# Properties predicted by machine learning for possibly hypothetical materials

Calculations on BaCu4GeSeS3 in Amm2 (at 300 K) with ML-r2SCAN+rVV10 yield a lattice thermal conductivity κ_l in the absence of isotopic disorder of 0.98 W m⁻¹ K⁻¹.
Calculations on the (001) surface of Mg6Ag4Sn3O14 in P212121 (from the bulk band edges) with ML-HSE yield an ionization energy of 5.71 eV.